Machine-learning estimates, not calculations

compound  symmetry  case  method  result
monoclinic HfO2  P21/c  Mn on Hf's site next to S on O's site  estimated HSE06  binding energy E_b for (Mn_Hf–S_O) (q = -3) formed from Mn_Hf (q = -3) + S_O (q = 0) (positive means attraction) 1.12 eV
Si  -  substitutional C next to substitutional P  estimated HSE06  binding energy E_b for (C_Si–P_Si) (q = 0) formed from C_Si (q = 0) + P_Si (q = +1) + e⁻ (positive means attraction) -0.09 eV
GaN  -  Sn atom occupying a Ga lattice site next to a Te atom occupying a N lattice site  ML-HSE06  binding energy E_b for (Sn_Ga–Te_N) (q = +1) formed from Sn_Ga (q = +1) + Te_N (q = +1) + e⁻ (positive means attraction) -0.72 eV
AlAs  -  Ca atom occupying an Al lattice site next to a Sb atom occupying an Al lattice site  ML-predicted HSE06  binding energy E_b for (Ca_Al–Sb_Al) (q = +1) formed from Ca_Al (q = -1) + Sb_Al (q = +2) (positive means attraction) 0.73 eV
beta-Ga2O3  C2/m  Fe atom occupying a Ga lattice site next to a Ti atom occupying a Ga lattice site  surrogate HSE06  binding energy E_b for Fermi level at the host's own trapped hole's level (positive means attraction) -0.23 eV
2H-MoS2  -  Ba atom occupying a Mo lattice site next to the Mo vacancy  ML-predicted HSE06  binding energy E_b for neutral pair from neutral constituents (positive means attraction) 3.01 eV
GaP  -  Se atom occupying a P lattice site next to the P vacancy  surrogate HSE06  binding energy E_b for n-type limit, E_F = E_c (positive means attraction) 0.77 eV
InP  -  Nb atom occupying an In lattice site next to the In vacancy  ML-estimated HSE06  binding energy E_b for neutral pair from neutral constituents (positive means attraction) 2.02 eV
α-quartz O2Si  -  Cu atom occupying a Si lattice site next to a Hf atom occupying a Si lattice site  estimated HSE06  binding energy E_b for (Cu_Si–Hf_Si) (q = -1) formed from Cu_Si (q = -1) + Hf_Si (q = 0) (positive means attraction) 0.93 eV
β-N4Si3  P6_3/m  B atom occupying a Si lattice site next to a Li interstitial defect  ML-estimated HSE06  binding energy E_b for neutral pair from neutral constituents (positive means attraction) 5.48 eV
AsGa  -  Fe atom occupying a Ga lattice site next to the As vacancy  ML-HSE06  binding energy E_b for (Fe_Ga–V_As) (q = +2) formed from Fe_Ga (q = 0) + V_As (q = +1) + h⁺ (positive means attraction) 0.82 eV
bixbyite In2O3  Ia-3  Zn on In's site next to interstitial Li  estimated HSE06  binding energy E_b for E_F = E_v + E_g/2 (positive means attraction) 0.78 eV